Estimates for ideal, clean interfaces

PrB6(111) [Pm-3m] on Al(100) [Fm-3m] | ML-predicted r²SCAN+rVV10 | interface separation energy: 1.44 J/m^2
PdTe(0001) [P63/mmc] on NaBr(100) [Fm-3m] | ML-predicted r²SCAN+rVV10 (remark: this method failed a lab check: work of separation) | interface separation energy: 0.3 J/m^2
Zn(0001)/BaO-terminated BaZrO3(001) stack | ML-predicted r²SCAN+rVV10 (remark: this method failed a lab check: a work of adhesion's change between two substrates) | work of interfacial separation per unit area: 0.79 J/m^2
Fm-3m YB12(110) on Pm-3m TiRe(110) | ML-predicted r²SCAN+rVV10 | interface separation energy: 5.62 J/m^2
LaZn(100) [Pm-3m] on CaWO4(001) [I41/a] | ML-predicted r²SCAN+rVV10 (remark: this method failed a lab check: work of separation) | interface separation energy: 2.19 J/m^2
Hf(0001) [P63/mmc] on CaSnO3(10-14) [R-3] | ML-predicted r²SCAN+rVV10 (remark: this method failed a lab check: work of separation) | interface separation energy: 3.79 J/m^2
Ag(111) on Al-ended AlB2(0001) (aluminium diboride structure) | ML-predicted r²SCAN+rVV10 (remark: this method has passed no lab check, and failed one on pairs that react) | work of interfacial separation per unit area: 2.17 J/m^2
Pnma Ir2Si(010) on Fm-3m HfB12(110) | ML-predicted r²SCAN+rVV10 | interface separation energy: 4.84 J/m^2
Fm-3m Cu(100) on Pm-3m LiTl(110) | ML-predicted r²SCAN+rVV10 | interface separation energy: 2.08 J/m^2
Ti2AlC(0001) [P63/mmc] on CoGe(001) [C2/m] | ML-predicted r²SCAN+rVV10 | interface separation energy: 4.5 J/m^2
TmMg(110) [Pm-3m] on LaCrO3(001) [Pnma] | ML-predicted r²SCAN+rVV10 (remark: this method failed a lab check: work of separation) | interface separation energy: 3.02 J/m^2
P-6m2 WC(11-20) on Fd-3m LaNi2(111) | ML-predicted r²SCAN+rVV10 | interface separation energy: 3.59 J/m^2